Surrogate-model predictions

An interstitial Li atom complexed with an interstitial N atom in alpha-quartz SiO$_2$ was studied in ML-predicted hybrid DFT (HSE06), where its pair binding energy (E$_F$ at midgap, positive means attraction) equals 1.89 eV.